Q: What does ML-HSE06 + SOC give for the interface of MgSe₁₋ₓTeₓ (x = 0.0625) with MgSe, strained to InP (001) (remark: this method failed a lab check)?
A: The barrier height for electrons going from the first layer to the second layer is 0.01 eV.

Q: What does ML-r2SCAN+rVV10 give for tetragonal TiGa₃(001) on monoclinic HfSe₃(001) (remark: this method failed a lab check)?
A: The separation work is 1.20 J/m².

Q: What does ML-r2SCAN meta-GGA give for the (10-10) surface of Ti6Re2TcCN2 (space group P63/mmc)?
A: The vacuum work function is 4.01 eV.

Task: estimate the ML-r2SCAN meta-GGA result for ordered Mg₀.₈₇₅Zn₀.₁₂₅ZrSe₃ (space group Pmn2₁).
Answer: electronic contribution to the dielectric constant from r2SCAN 8.1

Task: estimate the ML-r2SCAN meta-GGA result for neutral V_Zn in Mn₄ZnCu₅O₁₂ (space group Pnma) (at the Zn-rich extreme).
Answer: formation enthalpy 3.53 eV

Task: estimate the ML-r2SCAN+rVV10 result for glassy Se₆₇Si₂₀Ge₇P₆ (remark: a learned potential made the glass).
Answer: density ρ 3.50 g/cm^3

Task: estimate the ML-RPBE result for the (210) surface of Al2AsSe (space group P4/mmm).
Answer: RPBE-calculated adsorption energy E_ads for OH -1.11 eV

Task: estimate the ML-r2SCAN+U result for Fe₂NiPb₄F₁₆ (space group P1̄).
Answer: enthalpy of formation -2.56 eV/atom

Task: estimate the ML-r2SCAN with HSE06 band edges result for a Rh₂Si/SiGe(100) stack (remark: this method failed a lab check).
Answer: Ec − EF at the interface 0.75 eV

Task: estimate the ML-r2SCAN+rVV10 result for amorphous As42Sn27Te31 (remark: a learned potential made the glass).
Answer: density ρ 5.68 g/cm^3

Task: estimate the ML-r2SCAN, quasi-harmonic to first order result for WPt2Ge3 (space group Pmc21).
Answer: average linear CTE at 300 K (r2SCAN) 8.9 ×10⁻⁶ K⁻¹

Q: What does ML-HSE06 hybrid DFT give for La₂AlWN₅ (space group P1)?
A: The predicted bandgap is 2.44 eV.

Task: estimate the ML-r2SCAN+rVV10 result for the (10-4) surface of La2MnVS6 (space group P21/c).
Answer: vacuum work function 5.07 eV

Q: What does ML-r2SCAN+rVV10 with HSE06 band edges give for cubic CsBr(110) with a HfO₂(210) [Pca2₁] overlayer?
A: The barrier height for holes going from the film to the substrate is -0.29 eV.

Task: estimate the ML-r2SCAN meta-GGA result for the (0001) facet of Ti₈Tc₂₁Sn₂₈O₈ (space group R3̄m).
Answer: surface energy per unit area 0.55 J/m²

Task: estimate the ML-r2SCAN+rVV10 result for Fm-3m NdSe(100) on F-43m NdNiSb(110), fit 2 (remark: this method failed a lab check).
Answer: separation work 1.26 J/m²

Q: What does ML-r2SCAN meta-GGA give for YMg₂Ni₉ (space group R3̄m)?
A: The incompressibility is 149 GPa.

Q: What does ML-HSE06 + SOC give for Zn0.8125Mg0.1875Se/Ge on InP(001) (remark: this method failed a lab check)?
A: The barrier height for holes going from the first layer to the second layer is -1.60 eV.

Q: What does ML-r2SCAN meta-GGA give for a single aluminum impurity atom in Mn (space group I4̄3m)?
A: The solution enthalpy referenced to the pure solute element is -0.81 eV.

Q: What does ML-r2SCAN+rVV10 with HSE06 band edges give for In(101)/spinel-structured MgAl₂O₄(001)?
A: The Ec − EF at the interface is 2.96 eV.

Q: What does ML-r2SCAN meta-GGA give for the (110) facet of Ba₂InTaO₆ (space group Fm3̄m) (from the bulk band edges)?
A: The valence band maximum below the vacuum level is 6.35 eV.

Task: estimate the ML-r2SCAN+rVV10 result for Ba₆TeSe₅ (space group C2/m).
Answer: electron effective mass 0.41 mₑ

Task: estimate the ML-r2SCAN+rVV10 result for the (001) facet of ordered GeTeSe₀.₅S₀.₅ (space group C2).
Answer: surface energy per unit area 0.30 J/m²

Q: What does ML-r2SCAN+rVV10 give for glassy HfO₂-GeO₂-ZrO₂ (24 mol% GeO₂ and 4 mol% ZrO₂, balance HfO₂) (remark: a learned potential made the glass)?
A: The Young's modulus is 128 GPa.

Q: What does ML-r2SCAN+rVV10 give for MgSnAs₂ (space group I4̄2d)?
A: The incompressibility is 55 GPa.

Q: What does ML-r2SCAN+rVV10 give for Cr(110)/α-MoB-structured WB(112) (remark: this method failed a lab check)?
A: The ideal work of separation (W_sep) is 4.48 J/m².

Q: What does ML-r2SCAN+rVV10 with HSE06 band edges give for La(111)/Sr-ended orthorhombic perovskite-structured SrHfO₃(101)?
A: The Ec − EF at the interface is 1.28 eV.

Q: What does ML-r2SCAN meta-GGA give for TaNbCrSe₄S₃ (space group R3m)?
A: The G is 18.2 GPa.

Task: estimate the ML-r2SCAN meta-GGA result for La₂Pd₄InSn₃ (space group P4̄m2).
Answer: ωp 4.38 eV

Task: estimate the ML-HSE06 hybrid DFT result for La on Zn's site in Zn3Se2S (space group Cc) (remark: further charges may be stable).
Answer: (+1/0) charge transition level above the VBM 2.68 eV

Task: estimate the ML-r2SCAN meta-GGA result for a ScCu₂Ga/Si(111) stack.
Answer: interface energy 0.16 J/m²

Q: What does ML-r2SCAN meta-GGA give for Mn₃PdGe₄ (space group Pm)?
A: The predicted bandgap is 0.00 eV.